Calculated results with some random noise added

Q: What does approximate hybrid DFT (HSE06) give for Ca on Hf's site next to Ta on Hf's site in monoclinic HfO2 (P21/c)?
A: The binding energy (positive if they attract) (Ca_Hf(-2) + Ta_Hf(0) → Ca_Hf–Ta_Hf(-2)) is 0.21 eV.